These calculated values have been blurred a little, so none is exact

Formula, Space group, Case, Functional, Remark, Result
2H-MoS2, P63/mmc, V_S-H_i pair, approximate HSE06, -, ε(+1/0) above the valence band maximum 0.23 eV
monoclinic HfO2, -, complex of fluorine substituting for oxygen and a missing oxygen atom, approximate HSE06, -, transition level for +3/+2 relative to the VBM 3.72 eV
zinc-blende SiGe, F-43m, "nearest-neighbor pair of substitutional P on the Ge sublattice and As at a Si site, an ordered alloy", approximate HSE06, As_Si–P_Ge can rearrange into a lower defect, "+1/0 level, VBM-referenced 0.31 eV"
4H-SiC, -, F_i defect immediately neighbouring a single C interstitial, approximate HSE06, -, E(-2/-3) − E_VBM 3.29 eV
β-Ga2O3, -, Ca substituting for Ga next to Mg on the Ga site, approximate HSE06, the host may rearrange around Ca_Ga–Mg_Ga(+1), "+1/0 level, VBM-referenced 0.5 eV"
monoclinic ZrO2, -, Ga atom occupying a Zr site, approximate HSE06, the host may rearrange around Ga_Zr(+1), transition level above valence band (+1/0) 0.54 eV
A-La2O3, -, Hf occupying one La site directly beside an empty O lattice site, approximate HSE06, -, +2/+1 ionization level above the VBM 3.82 eV
InGaZnO4, P2/m, "complex of Hf on the In site and an In vacancy, an ordered alloy", approximate HSE06, the host may rearrange around Hf_In–v_In(+1); Hf_In–v_In can rearrange into a lower defect, transition level for +1/-1 relative to the VBM 0.63 eV